Machine-learning estimates, not calculations

LiTl (100) [Pm$\bar{3}$m] covered by Zr$_2$InN (10$\bar{1}$0) [P6$_3$/mmc] by surrogate r²SCAN+rVV10 -> work of separation 1.23 J/m^2
AuSn$_4$ (110) [Ccce] covered by NbN (10$\bar{1}$0) [P$\bar{6}$m2] by surrogate r²SCAN+rVV10 -> work of separation 1.16 J/m^2
BiVO$_4$ (11$\bar{1}$) [C2/c] covered by NiSi$_2$ (111) [Fm$\bar{3}$m] by surrogate r²SCAN+rVV10 (remark: this method failed a lab check: work of separation) -> work of separation 1.13 J/m^2
ZnTe (110) [F$\bar{4}$3m] covered by Dy$_2$O$_3$ (110) [Ia$\bar{3}$] by surrogate r²SCAN+rVV10 -> work of separation 0.53 J/m^2
Ta$_2$C (0001) [P$\bar{3}$m1] covered by SrPd$_5$ (0001) [P6/mmm] by surrogate r²SCAN+rVV10 -> work of separation 5.46 J/m^2
Pm-3m YAg(111) on Fm-3m Co2FeAl(111) by surrogate r²SCAN+rVV10 -> work of separation 3.39 J/m^2
Pnma SrCaSn(100) on P42/nmc HgI2(001) by surrogate r²SCAN+rVV10 -> work of separation 1.43 J/m^2
PtAl (100) [P2$_1$3] covered by V$_2$AlC (0001) [P6$_3$/mmc] by surrogate r²SCAN+rVV10 -> work of separation 4.29 J/m^2
AuSn$_4$ (001) [Ccce] covered by PdSi (011) [Pnma] by surrogate r²SCAN+rVV10 -> work of separation 1.66 J/m^2
V (110) [Im$\bar{3}$m] covered by CoB (001) [Pnma] by surrogate r²SCAN+rVV10 -> work of separation 5.44 J/m^2
I41/amd YPO4(100) on P-3m1 CaO2H2(0001) by surrogate r²SCAN+rVV10 -> work of separation 0.57 J/m^2
AuSn (10$\bar{1}$0) [P6$_3$/mmc] covered by TaN (10$\bar{1}$1) [P$\bar{6}$m2] by surrogate r²SCAN+rVV10 -> work of separation 2.87 J/m^2
CdS (110) [F$\bar{4}$3m] covered by BaAg$_2$ (011) [Imma] by surrogate r²SCAN+rVV10 (remark: this method failed a lab check: work of separation) -> work of separation 1.07 J/m^2
Cr(110) on B-ended MgB2(10−14) (aluminium diboride structure) by surrogate r²SCAN+rVV10 (remark: this method has passed no lab check, and failed one on pairs that react) -> work of separation 3.03 J/m^2
Pm-3m NiAl(110) on Im-3m Cr(100) by surrogate r²SCAN+rVV10 -> work of separation 2.97 J/m^2
Cmcm DyCl3(010) on I-42d ZnSnAs2(110) by surrogate r²SCAN+rVV10 -> work of separation 0.3 J/m^2
Nb$_5$Si$_3$ (100) [I4/mcm] covered by Ru$_5$Si$_3$ (010) [Pbam] by surrogate r²SCAN+rVV10 -> work of separation 4.35 J/m^2
Ti$_2$AlN (0001) [P6$_3$/mmc] covered by Nb (100) [Im$\bar{3}$m] by surrogate r²SCAN+rVV10 -> work of separation 3.98 J/m^2
MgSe$_2$ (100) [Pa$\bar{3}$] covered by LaRu$_2$ (111) [Fd$\bar{3}$m] by surrogate r²SCAN+rVV10 (remark: this method failed a lab check: work of separation) -> work of separation 2.8 J/m^2
V (100) [Im$\bar{3}$m] covered by Ti$_5$Si$_4$ (101) [P4$_1$2$_1$2] by surrogate r²SCAN+rVV10 -> work of separation 4.71 J/m^2
Hg$_3$S$_2$Cl$_2$ (100) [I2$_1$3] covered by YSb (100) [Fm$\bar{3}$m] by surrogate r²SCAN+rVV10 (remark: this method failed a lab check: work of separation) -> work of separation 1.44 J/m^2
Cu$_2$HgGeS$_4$ (001) [I$\bar{4}$2m] covered by BaTiO$_3$ (100) [Amm2] by surrogate r²SCAN+rVV10 -> work of separation 0.89 J/m^2
P6/mmm SrPd5(10-10) on P4/nmm BaHBr(001) by surrogate r²SCAN+rVV10 (remark: this method failed a lab check: work of separation) -> work of separation 0.73 J/m^2
HfN (100) [Fm$\bar{3}$m] covered by TiSi$_2$ (010) [Fddd] by surrogate r²SCAN+rVV10 -> work of separation 1.96 J/m^2